ML estimates for possibly hypothetical materials.

MgTi₆Y₁₂ [No. 204]
functional: ML-r²SCAN
Debye-averaged speed of sound: 2.58 km s⁻¹

In0.25Al0.125Ga0.625As/AlAs on GaAs(001)
functional: ML-HSE06 with spin–orbit coupling
estimated Eg(second layer): 1.97 eV

Rh₅WSi₄ [No. 123]
functional: ML-r²SCAN
reflectivity (650 nm): 51.0 %

Cu₃La₂Ca₂O₈ [No. 139]
functional: ML-r2SCAN+U
maximum phonon wavenumber: 654 1/cm